Estimates for ideal, clean interfaces

Pnma NiSi(001) on P-3m1 Rb2PtC2(10-10); ML-predicted r²SCAN+rVV10 (remark: this method failed a lab check: work of separation); work of separation: 0.83 J/m²
Pnma Pt2Ge3(100) on P42/mnm MgF2(100); ML-predicted r²SCAN+rVV10 (remark: this method failed a lab check: work of separation); work of separation: 0.42 J/m²
NdZn(110) deposited on V(100); ML-predicted r²SCAN+rVV10; work of separation: 2.94 J/m²
RbCl(110) deposited on HfSiO4(101); ML-predicted r²SCAN+rVV10; work of separation: 1.16 J/m²
ThTe(111) deposited on TiSi2(001) (Fddd); ML-predicted r²SCAN+rVV10; work of separation: 2.21 J/m²
MoSi2(101) deposited on YPtSb(110); ML-predicted r²SCAN+rVV10 (remark: this method failed a lab check: work of separation); work of separation: 2.22 J/m²
TiSi2(010) (Fddd) deposited on HfN(100); ML-predicted r²SCAN+rVV10; work of separation: 1.96 J/m²
ZnCr2O4(111) deposited on ScAlN2(100) [wurtzite (11-20)]; ML-predicted r²SCAN+rVV10; work of separation: 2.23 J/m²
cubic La(111) deposited on KAgO(110); ML-predicted r²SCAN+rVV10 (remark: this method failed a lab check: work of separation); work of separation: 1.92 J/m²
Ni3Si(110) deposited on ZnRh2O4(110); ML-predicted r²SCAN+rVV10 (remark: this method failed a lab check: work of separation); work of separation: 3.67 J/m²
MoGe2(001) deposited on TbPO4(100); ML-predicted r²SCAN+rVV10 (remark: this method failed a lab check: work of separation); work of separation: 1.06 J/m²
Ta2N(10-10) deposited on CuInSe2(101); ML-predicted r²SCAN+rVV10 (remark: this method failed a lab check: work of separation); work of separation: 2.25 J/m²
Al(100) deposited on PtGe(011); ML-predicted r²SCAN+rVV10; work of separation: 2.19 J/m²
Nb(110) deposited on CoGe2(201); ML-predicted r²SCAN+rVV10; work of separation: 3.94 J/m²
trigonal GeO2(01-11) deposited on hexagonal CdSe(11-20); ML-predicted r²SCAN+rVV10; work of separation: 0.77 J/m²
NbAs(101) deposited on MoGe2(001); ML-predicted r²SCAN+rVV10; work of separation: 3.61 J/m²
P-31m Ta2N(10-10) on Pnma LaCrO3(100); ML-predicted r²SCAN+rVV10 (remark: this method failed a lab check: work of separation); work of separation: 2.66 J/m²
Co2Si(001) deposited on MnS(100); ML-predicted r²SCAN+rVV10 (remark: this method failed a lab check: work of separation); work of separation: 1.63 J/m²
P63/mmc Hf(10-11) on F-43m GaN(111)A; ML-predicted r²SCAN+rVV10 (remark: this method failed a lab check: work of separation); work of separation: 5.06 J/m²
Nb2C(100) deposited on SrMg(110); ML-predicted r²SCAN+rVV10; work of separation: 2.13 J/m²
I4/mmm HfH2(101) on I-42m Ag2BaGeS4(001); ML-predicted r²SCAN+rVV10 (remark: this method failed a lab check: work of separation); work of separation: 1.12 J/m²
film of Fe(110) on Ta-terminated Ta2AlC(0001); ML-predicted r²SCAN+rVV10 (remark: this method has passed no lab check, and failed one on pairs that react); work of separation: 5.1 J/m²
Cs2TeCl6(110) deposited on BaMgF4(010); ML-predicted r²SCAN+rVV10; work of separation: 0.17 J/m²
Mo3Ge(100) deposited on MoP(10-10); ML-predicted r²SCAN+rVV10; work of separation: 3.62 J/m²
Ca3WO6(001) deposited on AlInN2(100) [wurtzite (11-20)]; ML-predicted r²SCAN+rVV10; work of separation: 2.85 J/m²
CaAg(010) deposited on GeSe(100); ML-predicted r²SCAN+rVV10 (remark: this method failed a lab check: work of separation); work of separation: 1.23 J/m²
ScPt(110) deposited on SmSI(0001); ML-predicted r²SCAN+rVV10 (remark: this method failed a lab check: work of separation); work of separation: 0.62 J/m²
Ti3Al(0001) deposited on K2Te(111); ML-predicted r²SCAN+rVV10 (remark: this method failed a lab check: work of separation); work of separation: 0.98 J/m²
P-3m1 Tm2O2S(0001) on 6H SiC(0001)B; ML-predicted r²SCAN+rVV10; work of separation: 1.91 J/m²
CuAl(10-1) deposited on ZrPtGe(101); ML-predicted r²SCAN+rVV10; work of separation: 3.2 J/m²
Ni3P(100) deposited on TiAlN2(001) [rock salt (100)]; ML-predicted r²SCAN+rVV10; work of separation: 2.9 J/m²
film of Pb(111) on NiSi2(110); ML-predicted r²SCAN+rVV10 (remark: this method has passed no lab check, and failed one on pairs that react); work of separation: 1.21 J/m²